According to ML-r2SCAN+rVV10 shifted to the HSE06 gap, Cs2In6Ni3P14 (P-3m1) has a direct absorption edge (α = 1 μm⁻¹) of 1.26 eV.

According to ML-r2SCAN+rVV10 shifted to the HSE06 gap, Ge22H34Zr2N2 (P-1) has a direct absorption edge (α = 1 μm⁻¹) of 2.17 eV.

At the ML-r2SCAN+rVV10 shifted to the HSE06 gap level, rhombohedral In7Te10 (R32) shows a direct absorption edge (α = 1 μm⁻¹) of 1.82 eV.

According to ML-r2SCAN+rVV10 shifted to the HSE06 gap, rhombohedral Rb3Sc3HfS8 (R-3m) has a direct absorption edge (α = 1 μm⁻¹) of 3.00 eV.

According to ML-r2SCAN+rVV10 shifted to the HSE06 gap, F20H20N4 (P-1) has a direct absorption edge (α = 1 μm⁻¹) of 9.69 eV.

According to ML-r2SCAN+rVV10 shifted to the HSE06 gap, monoclinic C8H6LiN3O2 (P2_1/c) has a direct absorption edge (α = 1 μm⁻¹) of 3.98 eV.

According to ML-r2SCAN shifted to the HSE06 gap, rhombohedral CaMgMnSnO6 (R3) has a direct absorption edge (α = 1 μm⁻¹) of 3.85 eV.

At the ML-r2SCAN+rVV10 shifted to the HSE06 gap level, trigonal YBGeBr6 (P312) shows a direct absorption edge (α = 1 μm⁻¹) of 3.90 eV.

According to ML-r2SCAN shifted to the HSE06 gap, monoclinic AgCuTiSe3 (P2_1/m) has a direct absorption edge (α = 1 μm⁻¹) of 0.92 eV.

At the ML-r2SCAN shifted to the HSE06 gap level, rhombohedral K4Y3NdS8 (R-3m) shows a direct absorption edge (α = 1 μm⁻¹) of 3.69 eV.

At the ML-r2SCAN+rVV10 shifted to the HSE06 gap level, KScPo4 (C2/c) shows a direct absorption edge (α = 1 μm⁻¹) of 0.92 eV.

According to ML-r2SCAN+rVV10 shifted to the HSE06 gap, orthorhombic NaAgBeBr4 (Imma) has a direct absorption edge (α = 1 μm⁻¹) of 4.67 eV.

According to ML-r2SCAN+rVV10 shifted to the HSE06 gap, C6H14Cl2MnAs2O4 (P21) has a direct absorption edge (α = 1 μm⁻¹) of 4.90 eV.

According to ML-r2SCAN shifted to the HSE06 gap, orthorhombic BaFe(TaO4)2 (Cmc2_1) has a direct absorption edge (α = 1 μm⁻¹) of 2.22 eV.

At the ML-r2SCAN shifted to the HSE06 gap level, tetragonal In2SiSe (I-42d) shows a direct absorption edge (α = 1 μm⁻¹) of 1.17 eV.

At the ML-r2SCAN+rVV10 shifted to the HSE06 gap level, orthorhombic TlBr2F (Pnna) shows a direct absorption edge (α = 1 μm⁻¹) of 2.25 eV.